Calculated results with some random noise added

Task: estimate the approximate HSE06 result for the C_Si-Sb_Si pair in c-Si.
Answer: binding energy (positive if they attract) (C_Si(0) + Sb_Si(+1) + 2 e⁻ → C_Si–Sb_Si(-1)) -0.22 eV

Q: What does approximate HSE06 give for a missing O atom in wurtzite BeO (remark: some electrons of v_O(-4) may be the host's own; v_O(-4) has rearranged away from the named sites; v_O(-4) may not be converged; the host may rearrange around v_O(-4))?
A: The E(-2/-4) − E_VBM is 8.58 eV.

Task: estimate the approximate r2SCAN result for Zr hopping via vacancies in Au (space group Fm-3m) (fcc, on Au's site, paired with a vacancy of Au).
Answer: rate-limiting migration barrier (in all three dimensions) 1.9 eV

Task: estimate the approximate HSE06 result for a nearest-neighbor pair of the O vacancy and a Si_Hf substitution in hafnon, HfSiO4 (remark: the host may rearrange around Si_Hf(+2)).
Answer: binding energy when E_F lies at the valence band's top 0.4 eV

Q: What does approximate HSE06 give for one Zr atom in place of a host Al atom next to substitutional Ge on the Al site in alpha-Al2O3 (space group R-3c) (remark: some electrons of Ge_Al–Zr_Al(-3) may be the host's own)?
A: The fixed-charge binding energy for Ge_Al(-2) + Zr_Al(-1) → Ge_Al–Zr_Al(-3) is 1.54 eV.

Task: estimate the approximate HSE06 result for Al on the Zr site next to a Ta atom occupying a Hf site in HfZrO4 (space group Pc) (an ordered alloy).
Answer: binding energy for Al_Zr(-1) + Ta_Hf(0) → Al_Zr–Ta_Hf(-1) 0.02 eV

Q: What does approximate r2SCAN give for Mn migration by the interstitial mechanism in InGaAs2 (space group P-4m2) (ordered zinc-blende, charge +2, unpaired electrons: 5)?
A: The kinetic barrier to long-range diffusion (within the (0 0 1) plane) is 0.92 eV.

Task: estimate the approximate HSE06 result for O on F's site next to a vacancy of Ca in fluorite CaF2 (remark: O_F–v_Ca can rearrange into a lower defect; the host may rearrange around O_F(+2); the host may rearrange around v_Ca(+1); a lower state of v_Ca(+1) may be missing).
Answer: binding energy at E_F = the host's own trapped hole's level 2.01 eV

Task: estimate the approximate HSE06 result for B on Ge's site next to interstitial H in diamond-cubic Ge (space group Fd-3m).
Answer: binding energy at E_F = the valence band's top 0.93 eV

Task: estimate the approximate HSE06 result for the N_O substitutional defect directly beside the Nb_Hf substitutional defect in monoclinic HfO2 (space group P21/c) (remark: the host may rearrange around N_O–Nb_Hf(+4); the host may rearrange around N_O(+3)).
Answer: binding energy (positive if they attract) (N_O(+3) + Nb_Hf(+1) → N_O–Nb_Hf(+4)) -0.33 eV

Task: estimate the approximate HSE06 result for a complex of a F_S substitution and oxygen on the sulfur site in bulk 2H-MoS2.
Answer: binding energy associated with F_S(+1) + O_S(0) → F_S–O_S(+1) 0.71 eV

Q: What does approximate HSE06 give for the Zn monovacancy paired with Al occupying one Zn site at nearest-neighbour distance in zinc-blende ZnSe (space group F-43m)?
A: The ε(0/-1) above the valence band maximum is 0.61 eV.

Q: What does approximate r2SCAN give for vacancy-assisted diffusion of substitutional vanadium on Co sites in cobalt (space group P63/mmc) (hcp)?
A: The migration barrier in all three dimensions is 0.76 eV.

Q: What does approximate HSE06 give for a complex of N on the As site and Si replacing a Ga atom in zinc-blende GaAs (space group F-43m)?
A: The binding energy (attraction positive) for N_As(0) + Si_Ga(+1) → N_As–Si_Ga(+1) is -0.04 eV.

Q: What does approximate HSE06 give for the Hf_Si-Mg_Si complex in β-Si3N4?
A: The binding energy (positive if they attract) (Hf_Si(0) + Mg_Si(0) → Hf_Si–Mg_Si(0)) is 0.55 eV.

Q: What does approximate HSE06 give for a single Hf atom replacing Si as a nearest neighbour of one C atom in place of a host O atom in α-quartz SiO2 (space group P3221) (remark: C_O–Hf_Si(+3) has rearranged away from the named sites; C_O–Hf_Si(+3) may not be converged; the host may rearrange around C_O–Hf_Si(+3))?
A: The energy released by the reaction C_O(+2) + Hf_Si(0) + h⁺ → C_O–Hf_Si(+3) is 1.83 eV.